Fe8Ni2Pt3Au3 (space group I-4m2) by ML-r2SCAN → plasma frequency 5.46 eV
Ca₃CuAl₄ intermetallic (space group C2/m, monoclinic) by ML-r2SCAN → plasma frequency 3.65 eV
LaScIn₂ intermetallic (space group P4/mmm, tetragonal) by ML-r2SCAN → plasma frequency 3.64 eV
TiFeRh2 (space group P4/mmm) by ML-r2SCAN → plasma frequency 4.17 eV